Machine-learning estimates, not calculations

* monoclinic Y2GeO5(10-1) on top of monoclinic HgCdO2(100): ML-r2SCAN+rVV10 work of separation (WoS) 0.9 J/m²
* β′-NbRu(101) on top of hexagonal Ti5Si3(10-11): ML-r2SCAN+rVV10 work of separation (WoS) 4.27 J/m²
* K(110) on HfO2(110) (polar orthorhombic hafnia structure): ML-r2SCAN+rVV10 (remark: this method failed a lab check: a work of adhesion's change between two substrates) interfacial cleavage energy 0.7 J/m²
* B2 HoMg(100) on top of cubic GaP(100): ML-r2SCAN+rVV10 (remark: this method failed a lab check: work of separation) work of separation (WoS) 3.51 J/m²
* WC-type MoP(0001) on top of hexagonal YCu5(0001): ML-r2SCAN+rVV10 work of separation (WoS) 3.84 J/m²
* Pd(111) on Si-ended W5Si3(110) (W5Si3 structure): ML-r2SCAN+rVV10 (remark: this method has passed no lab check, and failed one on pairs that react) interfacial cleavage energy 4.22 J/m²
* tetragonal SrNb4O6(001) on top of zircon-type ZrSiO4(110): ML-r2SCAN+rVV10 (remark: this method failed a lab check: work of separation) work of separation (WoS) 1.2 J/m²
* cubic Ir3Ge7(110) on top of cubic Ir(111): ML-r2SCAN+rVV10 work of separation (WoS) 3.51 J/m²
* hexagonal MoS2(0001) on top of hexagonal SrTa4O11(10-12): ML-r2SCAN+rVV10 work of separation (WoS) 0.36 J/m²
* Au(111) on a W-terminated W2B(001) substrate: ML-r2SCAN+rVV10 (remark: this method has passed no lab check, and failed one on pairs that react) interfacial cleavage energy 3.94 J/m²
* bcc V(110) on top of CrB-type TaB(111): ML-r2SCAN+rVV10 work of separation (WoS) 5.33 J/m²
* P4/mmm MnIr(110) on I4/m Ga2Te5(101): ML-r2SCAN+rVV10 (remark: this method failed a lab check: work of separation) work of separation (WoS) 2.25 J/m²
* cubic Fe(110) on top of cubic RbI(110): ML-r2SCAN+rVV10 (remark: this method failed a lab check: work of separation) work of separation (WoS) 0.49 J/m²
* P63/mmc Dy(10-11) on P4/mmm PdHg(110): ML-r2SCAN+rVV10 work of separation (WoS) 2.68 J/m²
* hexagonal Ru(10-10) on top of Pu2C3-type Y2C3(100): ML-r2SCAN+rVV10 work of separation (WoS) 3.24 J/m²
* β-ThCl4(001) on top of tetragonal Ba3In2O6(001): ML-r2SCAN+rVV10 work of separation (WoS) 0.77 J/m²